formula & symmetry & case & functional & remark & result \\
\hline
monoclinic Sr3Sn2Hg2Sb4P3 & C2 & - & ML-r2SCAN+rVV10 & - & shear modulus of elasticity 19 GPa \\
rhombohedral Ba2CdB6O12 & R-3 & - & ML-r2SCAN & - & estimated VBM–CBM gap 5.1 eV \\
TaNb6Al & I4/mmm & (213) surface & ML-r2SCAN & - & surface energy γ 2.4 J/m^2 \\
Ag2GeS3 & Imm2 & S on Ge's site, in the growth that favours it most & ML-r2SCAN with HSE06 band edges & further charges may be stable & formation energy ΔEf with the Fermi level at the center of the bandgap 1.4 eV \\